Rough figures, taken from calculations and perturbed at random

Q: What does approximate HSE06 give for Sr on Hf's site next to Ta on Hf's site in monoclinic HfO2?
A: The binding energy for Sr_Hf(-2) + Ta_Hf(+1) → Sr_Hf–Ta_Hf(-1) is 0.37 eV.